compound; space group; case; theory; remark; ionization potential [eV]
(010) orthorhombic BeSiP2 surface; #33; from the bulk band edges; ML-DFT-r2SCAN; -; 5.69
(010) triclinic Tb2CuZr4O12 surface; #2; from the bulk band edges; ML-DFT-r2SCAN; 4f levels left out; 6.42